ZrIn8C7 (space group R-3m) was studied in ML-r²SCAN, where its Drude plasma energy ħΩ_p equals 1.93 eV.
Within ML-r²SCAN, Ta2VOs (space group Fm-3m) is found to have a Drude plasma energy ħΩ_p of 4.66 eV.
Within ML-r²SCAN, monoclinic Mn-Zn-Ni-Ru compound Mn2Zn7Ni2Ru (space group P2_1/m) is found to have a Drude plasma energy ħΩ_p of 3.31 eV.
Within ML-r²SCAN, tetragonal Sc-Co-Cu-Sn compound Sc3Co4Cu8Sn9 (space group I4/mmm) is found to have a plasma energy ħω_p (r2SCAN) of 2.82 eV.
Within ML-r²SCAN, hexagonal Hf-In compound Hf4In3 (space group P6/mmm) is found to have a plasma energy ħω_p (r2SCAN) of 3.77 eV.
Within ML-r²SCAN, tetragonal Ba-Zn-Al-Sn compound Ba2Zn4AlSn3 (space group P-4m2) is found to have a Drude plasma energy ħΩ_p of 3.85 eV.
Mg2FeCa (space group P4/mmm) was studied in ML-r²SCAN, where its Drude plasma energy ħΩ_p equals 3.85 eV.
cubic Ta-Mn-Ru compound Ta3MnRu4 (space group F-43m) was studied in ML-r²SCAN, where its Drude plasma energy ħΩ_p equals 3.01 eV.
Within ML-r2SCAN+rVV10, La6As3P2Te (space group Immm) is found to have a Drude plasma energy ħΩ_p of 2.73 eV.
Within ML-r²SCAN, tetragonal Sc-In-Ni-Au compound Sc2In2Ni12Au (space group I4/mmm) is found to have a Drude plasma energy ħΩ_p of 3.07 eV.
Within ML-r²SCAN, tetragonal Ni-Pt-Al compound Ni3PtAl4 (space group P4/mmm) is found to have a plasma energy ħω_p (r2SCAN) of 6.55 eV.
Within ML-r²SCAN, trigonal tantalum niobium carbide Ta5Nb3C4 (space group P3m1) is found to have a Drude plasma energy ħΩ_p of 3.23 eV.
Within ML-r²SCAN, hexagonal lithium hafnium titanium nitride LiHfTi6N8 (space group P6_3/mmc) is found to have a Drude plasma energy ħΩ_p of 3.20 eV.
Within ML-r²SCAN, hexagonal Mg-Ir-Sn compound MgIr2Sn (space group P6_3/mmc) is found to have a Drude plasma energy ħΩ_p of 4.66 eV.
rhombohedral Tb6GeAs2Se3 (space group R-3m) was studied in ML-r²SCAN, where its Drude plasma energy ħΩ_p equals 4.01 eV.
tetragonal Pd5SbSe2 (space group I4/mmm) was studied in ML-r2SCAN+rVV10, where its Drude plasma energy ħΩ_p equals 3.84 eV.
CaSn2GaNi (space group Pma2) was studied in ML-r²SCAN, where its Drude plasma energy ħΩ_p equals 4.29 eV.
orthorhombic Ti-Ni-Ru-Pt compound TiNiRuPt (space group Pmmm) was studied in ML-r²SCAN, where its Drude plasma energy ħΩ_p equals 4.85 eV.
Within ML-r²SCAN, tetragonal magnesium gold antimonide MgAu5Sb (space group P4/mmm) is found to have a Drude plasma energy ħΩ_p of 6.81 eV.
tetragonal strontium platinum tin germanide SrPtSn2Ge (space group I4mm) was studied in ML-r²SCAN, where its Drude plasma energy ħΩ_p equals 4.22 eV.
tetragonal La-Ni-Ga compound LaNiGa6 (space group P4/mmm) was studied in ML-r²SCAN, where its Drude plasma energy ħΩ_p equals 4.79 eV.
Within ML-r²SCAN, orthorhombic Sr-Cu-Rh compound Sr4CuRh3 (space group Pmm2) is found to have a Drude plasma energy ħΩ_p of 2.53 eV.
Within an ML model of the bands' velocities (r2SCAN, with PBEsol's spin-orbit correction), hexagonal lithium tantalum nitride LiTa2N3 (space group P6_3/mcm) is found to have a plasma energy ħω_p (r2SCAN) of 1.86 eV.
Within ML-r²SCAN, monoclinic La-Ni-Pd compound LaNi3Pd9 (space group C2/m) is found to have a Drude plasma energy ħΩ_p of 3.29 eV.
orthorhombic Sr12Sb9Se2S12 (space group Cmcm) was studied in ML-r2SCAN+rVV10, where its Drude plasma energy ħΩ_p equals 3.63 eV.
monoclinic Ca-Cu-Ag-Pt compound Ca8Cu7Ag56Pt (space group Pm) was studied in ML-r²SCAN, where its Drude plasma energy ħΩ_p equals 4.92 eV.
VRh2 (space group Immm) was studied in ML-r²SCAN, where its Drude plasma energy ħΩ_p equals 4.58 eV.
Within ML-r²SCAN, Hf2Nb4GeTe2 (space group P2/c) is found to have a Drude plasma energy ħΩ_p of 2.83 eV.
Within ML-r²SCAN, tetragonal Zr-Ti-Ni compound ZrTi4Ni (space group P4/mmm) is found to have a Drude plasma energy ħΩ_p of 3.63 eV.
Ir3InGa2 (space group P4/mmm) was studied in ML-r²SCAN, where its Drude plasma energy ħΩ_p equals 5.48 eV.
Within ML-r2SCAN+rVV10, tetragonal aluminum titanium nitride AlTiN2 (space group P4/nmm) is found to have a Drude plasma energy ħΩ_p of 4.75 eV.
Within ML-r²SCAN, monoclinic platinum aluminum silicide Pt3AlSi5 (space group C2/c) is found to have a Drude plasma energy ħΩ_p of 5.15 eV.